Machine-learning estimates, not calculations

Crystal	Symmetry	Case	Functional	Remark	Result
ordered zinc-blende Si0.5Ge0.5	-	Al_i diffusion, +3 charge state	ML-predicted r²SCAN	-	migration barrier 0.86 eV
diamond cubic Si	No. 227	complex formed by a substitutional silver atom and a substitutional platinum atom	ML-HSE	-	E_b for Fermi level in the middle of the gap (energy released on pairing) 1.54 eV
ordered Hf0.5Zr0.5O2	No. 7	complex formed by substitutional gallium on the hafnium site and interstitial copper, ordered alloy structure	surrogate HSE	shallow levels aren't counted	(−2/0) thermodynamic transition level above the valence band edge 4.88 eV
monoclinic HfO2	-	complex formed by interstitial iron and interstitial manganese	surrogate HSE	shallow levels aren't counted	(+3/+4) thermodynamic transition level above the valence band edge 1.85 eV
cuprite Cu2O	-	B_i diffusion, -1 charge state	ML-estimated r²SCAN	-	migration barrier 1.15 eV
low quartz (SiO2)	-	complex formed by interstitial copper and interstitial copper	ML-estimated HSE	shallow levels aren't counted	(0/+2) thermodynamic transition level above the valence band edge 4.11 eV
zinc-blende InP	F-43m	Ga on P's site next to interstitial Fe	ML-HSE	-	E_b for Ga_P⁻¹ + Fe_i⁺¹ -> (Ga_P-Fe_i)⁰ (energy released on pairing) 1.12 eV
CaF2	Fm-3m	N migration by the interstitial mechanism, fluorite-type, charge +3	ML-predicted HSE	-	migration barrier 1.01 eV
HfSiO4	I41/amd	C on Hf's site next to Sc on Hf's site	ML-HSE	shallow levels aren't counted	(−1/0) thermodynamic transition level above the valence band edge 1.14 eV
wurtzite BeO	-	complex formed by substitutional fluorine on the oxygen site and substitutional selenium on the oxygen site	ML-estimated HSE	shallow levels aren't counted	(−1/+1) thermodynamic transition level above the valence band edge 7.38 eV
wurtzite GaN	-	complex formed by substitutional copper on the gallium site and substitutional hafnium on the gallium site	ML-estimated HSE	-	E_b for Cu_Ga⁰ + Hf_Ga⁺¹ -> (Cu_Ga-Hf_Ga)⁺¹ (energy released on pairing) 0.17 eV
monoclinic ZrO2	-	vacancy-assisted diffusion of substitutional zinc on zirconium sites, -6 charge state	ML-estimated r²SCAN	-	migration barrier 2.13 eV
zinc-blende GaAs	No. 216	complex formed by a vacant gallium site and interstitial iron	ML-predicted HSE	-	E_b for Va_Ga⁻¹ + Fe_i⁺¹ -> (Va_Ga-Fe_i)⁰ (energy released on pairing) 1.3 eV
beta-Ga2O3	C2/m	interstitial Li next to interstitial Mn	ML-HSE	-	E_b for Li_i⁺¹ + Mn_i⁺¹ -> (Li_i-Mn_i)⁺² (energy released on pairing) -0.17 eV
beta-Si3N4	No. 176	complex formed by substitutional niobium on the silicon site and a vacant nitrogen site	ML-predicted HSE	shallow levels aren't counted	(−3/−2) thermodynamic transition level above the valence band edge 5.39 eV
alpha-Al2O3	R-3c	B on Al's site next to Ge on Al's site	ML-HSE	-	E_b for B_Al⁻² + Ge_Al⁻³ -> (B_Al-Ge_Al)⁻⁵ (energy released on pairing) 0.17 eV
wurtzite AlN	No. 186	complex formed by substitutional manganese on the aluminum site and substitutional scandium on the aluminum site	ML-HSE	shallow levels aren't counted	(0/+1) thermodynamic transition level above the valence band edge 1.3 eV
diamond (C)	-	complex formed by a substitutional oxygen atom and interstitial iron	ML-predicted HSE	shallow levels aren't counted	(+1/+2) thermodynamic transition level above the valence band edge 0.44 eV
hexagonal La2O3	-	complex formed by substitutional carbon on the oxygen site and substitutional yttrium on the lanthanum site	ML-estimated HSE	-	E_b for C_O⁺⁴ + Y_La⁰ -> (C_O-Y_La)⁺⁴ (energy released on pairing) 0.55 eV
cubic BN	-	complex formed by substitutional phosphorus on the boron site and interstitial nickel	ML-predicted HSE	-	E_b for neutral defects (energy released on pairing) 2.4 eV
α-quartz GeO2	No. 152	complex formed by substitutional arsenic on the germanium site and interstitial chromium	surrogate HSE	-	E_b for As_Ge⁺¹ + Cr_i⁺² -> (As_Ge-Cr_i)⁺³ (energy released on pairing) -1.36 eV
B1 MgO	-	complex formed by substitutional phosphorus on the magnesium site and substitutional strontium on the magnesium site	estimated HSE	-	E_b for P_Mg⁻¹ + Sr_Mg⁰ -> (P_Mg-Sr_Mg)⁻¹ (energy released on pairing) 0.58 eV
zinc-blende ZnTe	-	Br_i diffusion, +1 charge state	surrogate r²SCAN	-	migration barrier 0.65 eV
diamond-cubic Ge	-	P_i diffusion, -1 charge state	ML-predicted r²SCAN	-	migration barrier 0.64 eV